Machine-learning estimates, not calculations

crystal & theory & remark & work of separation [J/m²] \\
\hline
Pm-3m PdCu3(110) on P6/mmm Li3N(10-10) & estimated r2SCAN+rVV10 & this method failed a lab check: work of separation & 1.91 \\
IrO2 (100) (P42/mnm)/Nb3Sn (100) (Pm-3n) interface & estimated r2SCAN+rVV10 & - & 5.09 \\